Estimates, from a fitted model

Columns: ML-estimated fundamental gap [electron-volts]; ML-estimated thermal conductivity λ [W/(cm K)]; ML-estimated energy of formation [eV/atom]; ML-estimated shear modulus μ [GPa]
Ba2Lu2Se5 [No. 61] is 2.29 0.0098 -2.17 25.7
AlYbS3 is 2.22 0.0165 -1.79 28.9
MnNd2NiO6 is 1.47 0.0283 -2.81 74
AgTa3S2O12 is 3.52 0.0180 -2.19 37.7
Al0.11In0.89As [F-43m] is 0.64 0.074 -0.32 29.6
H2PdO3 is 2.03 0.073 -0.71 44.1
Nd2SmCrO6 is 2.98 0.0228 -3.46 79
GdTiS3 [Pnma] is 0.47 0.0134 -1.95 39.5
BiAsTeS2 is 0.60 0.0066 -0.22 18.0
BaSc2S4 [Pnma] is 2.40 0.0201 -2.31 37.9
CsPbBrCl2 is 2.70 0.00385 -1.58 8.4
phosphorus(V) sulfide is 3.08 0.0358 -0.24 8.5
RuAlS is 0.94 0.092 -0.76 69
Cd0.02Mg0.98S is 5.24 0.067 -1.72 52
Co1.3Rh1.7O4 is 2.01 0.091 -1.13 60
V0.7Ba0.3B6 is 0.80 0.161 -0.38 170
K2Cd3Se4O12 is 4.72 0.0136 -1.33 17.5
Nd3GaCuSe7 is 1.82 0.0085 -1.59 28.9
SrBiW2ClO8 is 3.26 0.0116 -2.24 32.8
KSi3B2H14NO is 5.94 0.0150 -0.38 7.8
PrV2BiS8 is 1.01 0.0092 -1.02 20.7
Ca2MgMoO6 is 2.75 0.0331 -2.89 77
BaSr5S6 [C2/m] is 3.99 0.0399 -2.44 32.5
BaDyBrO2 [No. 63] is 5.03 0.0199 -3.35 32.7
Pr0.16Ca0.84MnO3 is 1.47 0.0300 -2.65 101
Si2Ru is 0.83 0.168 -0.50 114
Cd0.97Ni0.03S is 2.47 0.078 -0.75 17.3
Ge0.1Te0.2Pb0.8Se0.9 is 0.46 0.00450 -0.42 16.8
LiAg5O3 [No. 136] is 1.64 0.0144 -0.49 15.8
Li2Mn0.6Pd2.4O4 is 1.25 0.0379 -1.40 44.6
LaBe3Sb3 is 0.18 0.051 -0.41 41.0
RbTa2.97V0.03Te2O12 is 3.84 0.0167 -2.37 43.3